{"compound": "β-AlInₓGa₁₋ₓO₃ (x = 0.25)/β-(AlₓIn₁₋ₓ)₂O₃ (x = 0.75), (010) orientation, at the in-plane lattice constant of β-Ga₂O₃", "method": "an ML model of a dielectric-dependent hybrid + SOC", "remark": "this method failed a lab check", "E_v(first layer) - E_v(second layer) [eV]": 0.15}
{"compound": "KₓAg₁₋ₓNbO₃ (x = 0.5)/YInO₃, (001) orientation, at the in-plane lattice constant of Ba₀.₅Sr₀.₅HfO₃", "method": "an ML model of a dielectric-dependent hybrid + SOC", "remark": "this method failed a lab check", "E_v(first layer) - E_v(second layer) [eV]": 0.44}
{"compound": "BaSnO3/NaSbO3 on SrTiO3(001)", "method": "an ML model of a dielectric-dependent hybrid + SOC", "remark": "this method failed a lab check", "E_v(first layer) - E_v(second layer) [eV]": 0.27}
{"compound": "KTaO₃/Ca₀.₅Pb₀.₅Sn₀.₇₅Ge₀.₂₅O₃, (001) orientation, at the in-plane lattice constant of SrTiO₃", "method": "an ML model of a dielectric-dependent hybrid + SOC", "remark": "this method failed a lab check", "E_v(first layer) - E_v(second layer) [eV]": -1.09}
{"compound": "La0.5Y0.5InO3/NaSbO3 on PbSnO3(001)", "method": "an ML model of a dielectric-dependent hybrid + SOC", "remark": "this method failed a lab check", "E_v(first layer) - E_v(second layer) [eV]": 0.54}
{"compound": "β-Al1.25Ga0.75O3/β-Al0.5In0.25Ga1.25O3 on β-Ga2O3(−201)", "method": "an ML model of a dielectric-dependent hybrid + SOC", "remark": "this method failed a lab check", "E_v(first layer) - E_v(second layer) [eV]": -0.42}
{"compound": "BiScO₃/KNbO₃, (001) orientation, at the in-plane lattice constant of La₀.₅Bi₀.₅Al₀.₅Sc₀.₅O₃", "method": "an ML model of a dielectric-dependent hybrid + SOC", "remark": "this method failed a lab check", "E_v(first layer) - E_v(second layer) [eV]": 0.93}
{"compound": "AgTaO₃/KTaO₃, (001) orientation, at the in-plane lattice constant of YIn₀.₇₅Lu₀.₂₅O₃", "method": "an ML model of a dielectric-dependent hybrid + SOC", "remark": "this method failed a lab check", "E_v(first layer) - E_v(second layer) [eV]": 0.53}
{"compound": "YₓBi₁₋ₓGaO₃ (x = 0.5)/PbHfₓGe₁₋ₓO₃ (x = 0.25), (001) orientation, at the in-plane lattice constant of NdScO₃", "method": "an ML model of a dielectric-dependent hybrid + SOC", "remark": "this method failed a lab check", "E_v(first layer) - E_v(second layer) [eV]": 0.00}
{"compound": "KₓAg₁₋ₓNbO₃ (x = 0.5)/KTaO₃, (001) orientation, at the in-plane lattice constant of La₀.₅Y₀.₅ScO₃", "method": "an ML model of a dielectric-dependent hybrid + SOC", "remark": "this method failed a lab check", "E_v(first layer) - E_v(second layer) [eV]": 0.43}
{"compound": "CaₓPb₁₋ₓSnO₃ (x = 0.5)/AgTaO₃, (001) orientation, at the in-plane lattice constant of BaTiO₃", "method": "an ML model of a dielectric-dependent hybrid + SOC", "remark": "this method failed a lab check", "E_v(first layer) - E_v(second layer) [eV]": 0.18}
{"compound": "KNbO₃/KSbO₃, (001) orientation, at the in-plane lattice constant of KNbO₃", "method": "an ML model of a dielectric-dependent hybrid + SOC", "remark": "this method failed a lab check", "E_v(first layer) - E_v(second layer) [eV]": 0.29}
{"compound": "BaHfₓTi₁₋ₓO₃ (x = 0.5)/BaₓPb₁₋ₓHfO₃ (x = 0.5), (001) orientation, at the in-plane lattice constant of LaScO₃", "method": "an ML model of a dielectric-dependent hybrid + SOC", "remark": "this method failed a lab check", "E_v(first layer) - E_v(second layer) [eV]": -0.56}
{"compound": "KNbO₃/BaSnₓTi₁₋ₓO₃ (x = 0.25), (001) orientation, at the in-plane lattice constant of SrTiO₃", "method": "an ML model of a dielectric-dependent hybrid + SOC", "remark": "this method failed a lab check", "E_v(first layer) - E_v(second layer) [eV]": -0.03}
{"compound": "β-AlInₓGa₁₋ₓO₃ (x = 0.25)/β-Al₁.₅In₀.₂₅Ga₀.₂₅O₃, (001) orientation, at the in-plane lattice constant of β-Ga₂O₃", "method": "an ML model of a dielectric-dependent hybrid + SOC", "remark": "this method failed a lab check", "E_v(first layer) - E_v(second layer) [eV]": 0.16}
{"compound": "β-(AlₓGa₁₋ₓ)₂O₃ (x = 0.25)/β-(InₓGa₁₋ₓ)₂O₃ (x = 0.25), (001) orientation, at the in-plane lattice constant of β-Ga₂O₃", "method": "an ML model of a dielectric-dependent hybrid + SOC", "remark": "this method failed a lab check", "E_v(first layer) - E_v(second layer) [eV]": -0.10}
{"compound": "AgSbO₃/SrSnO₃, (001) orientation, at the in-plane lattice constant of PbHf₀.₇₅Sn₀.₂₅O₃", "method": "an ML model of a dielectric-dependent hybrid + SOC", "remark": "this method failed a lab check", "E_v(first layer) - E_v(second layer) [eV]": 1.22}
{"compound": "K0.5Na0.5TaO3/K0.5Ag0.5NbO3 on PrScO3(001)", "method": "an ML model of a dielectric-dependent hybrid + SOC", "remark": "this method failed a lab check", "E_v(first layer) - E_v(second layer) [eV]": -0.41}
{"compound": "La₀.₅Bi₀.₅Al₀.₇₅Sc₀.₂₅O₃/BiScO₃, (001) orientation, at the in-plane lattice constant of K₀.₅Na₀.₅Ta₀.₇₅Nb₀.₂₅O₃", "method": "an ML model of a dielectric-dependent hybrid + SOC", "remark": "this method failed a lab check", "E_v(first layer) - E_v(second layer) [eV]": -0.65}
{"compound": "KNbO₃/YScₓIn₁₋ₓO₃ (x = 0.5), (001) orientation, at the in-plane lattice constant of KTaO₃", "method": "an ML model of a dielectric-dependent hybrid + SOC", "remark": "this method failed a lab check", "E_v(first layer) - E_v(second layer) [eV]": 0.24}
{"compound": "LaScO₃/Ba₀.₅Ca₀.₅Sn₀.₂₅Ge₀.₇₅O₃, (001) orientation, at the in-plane lattice constant of SrTiO₃", "method": "an ML model of a dielectric-dependent hybrid + SOC", "remark": "this method failed a lab check", "E_v(first layer) - E_v(second layer) [eV]": 0.42}
{"compound": "BiAl₀.₅Sc₀.₅O₃/Ba₀.₅Sr₀.₅HfO₃ heterostructure on K₀.₅Na₀.₅NbO₃(001)", "method": "an ML model of a dielectric-dependent hybrid + SOC", "remark": "this method failed a lab check", "E_v(first layer) - E_v(second layer) [eV]": 1.12}
{"compound": "β-Al0.25Ga1.75O3/β-Ga2O3 on β-Al1.25In0.5Ga0.25O3(−201)", "method": "an ML model of a dielectric-dependent hybrid + SOC", "remark": "this method failed a lab check", "E_v(first layer) - E_v(second layer) [eV]": -0.01}
{"compound": "β-AlₓIn₁₋ₓGaO₃ (x = 0.5)/β-AlInₓGa₁₋ₓO₃ (x = 0.25), (−201) orientation, at the in-plane lattice constant of β-AlGaO₃", "method": "an ML model of a dielectric-dependent hybrid + SOC", "remark": "this method failed a lab check", "E_v(first layer) - E_v(second layer) [eV]": 0.50}
{"compound": "BaSnO₃/SrZrO₃, (001) orientation, at the in-plane lattice constant of NdScO₃", "method": "an ML model of a dielectric-dependent hybrid + SOC", "remark": "this method failed a lab check", "E_v(first layer) - E_v(second layer) [eV]": -0.15}
{"compound": "YScO₃/KTaₓNb₁₋ₓO₃ (x = 0.5), (001) orientation, at the in-plane lattice constant of BiScO₃", "method": "an ML model of a dielectric-dependent hybrid + SOC", "remark": "this method failed a lab check", "E_v(first layer) - E_v(second layer) [eV]": -0.13}
{"compound": "LaₓBi₁₋ₓInO₃ (x = 0.5)/SrSnO₃, (001) orientation, at the in-plane lattice constant of CaZrO₃", "method": "an ML model of a dielectric-dependent hybrid + SOC", "remark": "this method failed a lab check", "E_v(first layer) - E_v(second layer) [eV]": 1.44}
{"compound": "β-AlₓIn₁₋ₓGaO₃ (x = 0.5)/β-Al₁.₅In₀.₂₅Ga₀.₂₅O₃, (010) orientation, at the in-plane lattice constant of β-Ga₂O₃", "method": "an ML model of a dielectric-dependent hybrid + SOC", "remark": "this method failed a lab check", "E_v(first layer) - E_v(second layer) [eV]": 0.40}
{"compound": "β-Al1.5In0.5O3/β-In0.25Ga1.75O3 on β-Al0.25Ga1.75O3(010)", "method": "an ML model of a dielectric-dependent hybrid + SOC", "remark": "this method failed a lab check", "E_v(first layer) - E_v(second layer) [eV]": -0.19}
{"compound": "β-(AlₓGa₁₋ₓ)₂O₃ (x = 0.625)/β-Al₁.₂₅In₀.₂₅Ga₀.₅O₃, (−201) orientation, at the in-plane lattice constant of β-Ga₂O₃", "method": "an ML model of a dielectric-dependent hybrid + SOC", "remark": "this method failed a lab check", "E_v(first layer) - E_v(second layer) [eV]": -0.17}
{"compound": "BaZrO₃/Ba₀.₅Pb₀.₅Zr₀.₇₅Ge₀.₂₅O₃, (001) orientation, at the in-plane lattice constant of BaZr₀.₇₅Sn₀.₂₅O₃", "method": "an ML model of a dielectric-dependent hybrid + SOC", "remark": "this method failed a lab check", "E_v(first layer) - E_v(second layer) [eV]": -0.62}
{"compound": "β-AlGaO₃/β-(AlₓGa₁₋ₓ)₂O₃ (x = 0.75), (010) orientation, at the in-plane lattice constant of β-Al₀.₇₅Ga₁.₂₅O₃", "method": "an ML model of a dielectric-dependent hybrid + SOC", "remark": "this method failed a lab check", "E_v(first layer) - E_v(second layer) [eV]": 0.13}